Yb2In2Ni10Au in P3m1, no. 156 by ML-r²SCAN -> lowest plasma frequency ωp 2.46 eV